Rough figures, taken from calculations and perturbed at random.

System: interstitial Pt diffusion in α-quartz SiO2 (P3_221, #154, charge state 0); functional: approximate HSE06; migration barrier (along [0 0 1]): 1.08 eV.
Based on approximate HSE06 + SOC, the electron barrier from the first layer into the second for the CdMgSe (Cd content 6.25%)–ZnSeTe (Te content 62.5%) heterointerface, strained to InP (001) is estimated at about -0.05 eV.
For GaSb(110) on a Mg2V2O7(001) substrate, approximate r²SCAN+rVV10 with HSE06 band edges gives the conduction offset (film less substrate) as about 0.3 eV.
[approximate r²SCAN] The migration barrier (along [1 -1 0]) for Ga migration by the vacancy mechanism in GeO2 (P42/mnm, rutile, on Ge's site, paired with a vacancy of Ge, charge -5) (remark: The guest and the vacancy have formal charges of one sign, so they may repel, and be kept together only by the definition) is about 2.88 eV.
